Machine-learning estimates, not calculations

## silver (001)/molybdenum diboride (01−12) interface
ML-r2SCAN+rVV10 results
remark: this method has passed no lab check, and failed one on pairs that react
interfacial work of separation: 2.45 J m⁻²

## P63/mmc rhodium monotelluride (10-10)/I4/mmm diplatinum silicide (101)
ML-r2SCAN+rVV10 results
interfacial work of separation: 1.27 J m⁻²

## Cmcm Pd3S(110) on P42/mnm IrO2(110)
ML-r2SCAN+rVV10 results
interfacial work of separation: 2.22 J m⁻²

## I4/mcm W2B(211) on Cmce Ga(111)
ML-r2SCAN+rVV10 results
interfacial work of separation: 3.24 J m⁻²

## I41/amd yttrium disilicide (103)/Pm-3m NbRh3 (100)
ML-r2SCAN+rVV10 results
interfacial work of separation: 4.97 J m⁻²

## Fd-3m YNi2(110) on F-43m BeS(110)
ML-r2SCAN+rVV10 results
remark: this method failed a lab check: work of separation
interfacial work of separation: 1.82 J m⁻²

## P4/nmm lanthanum oxyfluoride (001)/C2/m alumina (100)
ML-r2SCAN+rVV10 results
interfacial work of separation: 0.88 J m⁻²

## Pm-3m NdHg (100)/P-62m Pd2Ge (10-10)
ML-r2SCAN+rVV10 results
interfacial work of separation: 3.25 J m⁻²